Predictions of a model fitted to DFT for materials that may not exist (not calculations)

Compound, Space group, Case, Theory, Result
Zn3Fe2Pt8O3, Pmmm, -, ML-r²SCAN, universal anisotropy index 0.56
Ca2MnSi3Ni3As, Imm2, -, ML-r²SCAN, transverse sound speed 3.46 km/s
MnGa2S4, I-4, -, ML-r²SCAN+rVV10, vibrational free energy (200 K) 23.1 meV/atom
Ru6ZnSi5, Immm, -, ML-r²SCAN, elastic constant (C11) 469 GPa
BaGdCo2O5, P4/mmm, -, ML-r²SCAN+U, elastic constant (C66) 122.3 GPa
La6Zn2PdO5, I4/m, -, ML-r²SCAN, interband ε2 (2 eV) 7.5
I41/a BaWO4(001) on Fd-3m Si(111), -, -, ML-r²SCAN+rVV10 with HSE06 band edges, conduction offset (film less substrate) 0.60 eV
MgCoAs4O12, C2/c, -, ML-r²SCAN+U, vibrational free energy (298 K) 56 meV/atom
MgTi2VNiP2O11, P-1, at 300 K, ML-r²SCAN+U, median speed (heat carriers) 3.78 km/s
IrSe2F, R3m, -, ML-r²SCAN+rVV10 shifted to the HSE06 gap, onset of direct absorption at 1 per μm 2.45 eV
(H3O)2HfF6, C2/c, -, ML-r²SCAN and r²SCAN+rVV10, refractive index 1.506
CdNb2F12, P-1, -, ML-r²SCAN+rVV10, widest phonon gap 119 cm-1